Surrogate-model predictions

Calculations on LaRu2(111)/Sr3P2O8(0001) with ML-estimated r2SCAN+rVV10 (remark: this method failed a lab check: work of separation) yield a W_sep of 1.32 J/m². Calculations on ScRh3(100)/Pd3Te2(010) with ML-estimated r2SCAN+rVV10 yield a W_sep of 3.32 J/m². Calculations on LuRh2(110)/Sr2B2O5(001) with ML-estimated r2SCAN+rVV10 (remark: this method failed a lab check: work of separation) yield a W_sep of 1.4 J/m². With ML-estimated r2SCAN+rVV10, we obtain for Pm-3m SrHg(100) on Fm-3m ScSb(100) a W_sep of 1.23 J/m². With ML-estimated r2SCAN+rVV10, we obtain for R-3m As(0001) on Pnnm CuSe2(101) a W_sep of 0.36 J/m². Calculations on Pt(110)/SnWO4(010) with ML-estimated r2SCAN+rVV10 (remark: this method failed a lab check: work of separation) yield a W_sep of 1.38 J/m². With ML-estimated r2SCAN+rVV10, we obtain for ZrH2(101)/SrMoO4(001) (remark: this method failed a lab check: work of separation) a W_sep of 0.87 J/m². With ML-estimated r2SCAN+rVV10, we obtain for Ti2O(10-10)/Sn2S3(001) (remark: this method failed a lab check: work of separation) a W_sep of 3.64 J/m². With ML-estimated r2SCAN+rVV10, we obtain for Pt3Si(110)/Nb3B2(100) a W_sep of 4.41 J/m². With ML-estimated r2SCAN+rVV10, we obtain for Nb2B3(010)/Zr5Ge3(10-10) a W_sep of 3.98 J/m². With ML-estimated r2SCAN+rVV10, we obtain for tetragonal MoO2(001)/MgI2(0001) (remark: this method failed a lab check: work of separation) a W_sep of 0.34 J/m². With ML-estimated r2SCAN+rVV10, we obtain for SnO(001)/InN(11-20) a W_sep of 0.66 J/m². Calculations on LaPb3(100)/TaB(010) with ML-estimated r2SCAN+rVV10 yield a W_sep of 2.68 J/m². With ML-estimated r2SCAN+rVV10, we obtain for P63/mmc La(0001) on P-3m1 Nd2O2Se(01-11) (remark: this method failed a lab check: work of separation) a W_sep of 1.32 J/m². Calculations on Nb4N5(100)/AlB2(0001) with ML-estimated r2SCAN+rVV10 yield a W_sep of 2.83 J/m². With ML-estimated r2SCAN+rVV10, we obtain for Nb3Se4(10-10)/BaSnO3(110) (remark: this method failed a lab check: work of separation) a W_sep of 1.57 J/m². With ML-estimated r2SCAN+rVV10, we obtain for V3Sb(110)/Pd(100) a W_sep of 5.4 J/m². Calculations on Ni2Si(101)/PbF2(111) with ML-estimated r2SCAN+rVV10 (remark: this method failed a lab check: work of separation) yield a W_sep of 0.98 J/m². With ML-estimated r2SCAN+rVV10, we obtain for Zr2Ni(211)/CuBSe2(101) (remark: this method failed a lab check: work of separation) a W_sep of 3.04 J/m². With ML-estimated r2SCAN+rVV10, we obtain for the Sc(0001)/YAlO3(100) (orthorhombic perovskite structure) interface (remark: this method failed a lab check: a work of adhesion's change between two substrates) a W_sep of 2.26 J/m². With ML-estimated r2SCAN+rVV10, we obtain for Pd(100)/YOF(01-12) (remark: this method failed a lab check: work of separation) a W_sep of 1 J/m². With ML-estimated r2SCAN+rVV10, we obtain for LaTaO4(100)/AlGaN2(100) [wurtzite (11-20)] a W_sep of 1.44 J/m². With ML-estimated r2SCAN+rVV10, we obtain for P-6m2 WC(10-11) on Pbcm TlF(001) (remark: this method failed a lab check: work of separation) a W_sep of 1.26 J/m². With ML-estimated r2SCAN+rVV10, we obtain for P-421c Pd4Se(100) on P63/mmc Co(0001) a W_sep of 3.4 J/m².